Wherever a method is named below, the value is a machine-learned estimate of what it would give, not a calculation or measurement. Some random noise has been added.

Applied to the Li_i defect sitting between the YSi film and the SiGe(110) surface (remark: an idealized interface), ML-estimated r²SCAN gives the interface segregation energy as about -0.2 eV.
For an interface between Mo and Ge(110) containing indium substituting for Ge (remark: an idealized interface), the bulk-to-interface transfer energy (dopant energy at the best interface site minus that in the semiconductor) expected from ML-estimated r²SCAN is -1.2 eV.
In the ML-estimated r²SCAN description of substitutional nitrogen on the Si site at the NiSi2/Si(110) interface (remark: an idealized interface), the segregation energy per dopant atom is -1.43 eV.
Next is a single molybdenum interstitial at an interface site in the ZrNi3/Ge(001) stack (remark: an idealized interface), where ML-estimated r²SCAN puts the interfacial dopant segregation energy at -2.4 eV.
For the Al_Ge substitutional defect at the interface between Ag (fcc) and Ge(111) (remark: an idealized interface), the best-site segregation energy at the ML-estimated r²SCAN level of theory is 0.1 eV.
For interstitial nickel in the interfacial region of RuO2/Si(001) (remark: an idealized interface), the segregation energy (minimum dopant energy over interface sites minus its energy within the semiconductor) at the ML-estimated r²SCAN level of theory is -0.97 eV.
The table lists the ML-estimated r²SCAN interface segregation energy for interstitial tantalum at the interface of Si(001) with an overlayer of a-Al0.6Nd0.4O1.5 (remark: an idealized interface; a learned potential made the glass) as about -0.3 eV.
In ML-estimated r²SCAN, the segregation energy associated with substitutional tellurium on the Si site at the a-Al2Ti2O7/Si(001) interface (remark: an idealized interface; a learned potential made the glass) is -0.93 eV.
Q: What is the ML-estimated r²SCAN segregation energy (negative when the best interface site is more stable than a site inside the semiconductor) for the Sb_Si substitutional defect at the VSi2 (CrSi2 type)/Si(110) interface (remark: an idealized interface)? A: -0.72 eV.
For reference, the ML-estimated r²SCAN minimum segregation energy (interface minus semiconductor interior, at the most favourable site) for tin at a site normally held by Si where a-Si0.7Ge0.3O2 meets Si(001) (remark: an idealized interface; a learned potential made the glass) is -0.3 eV.
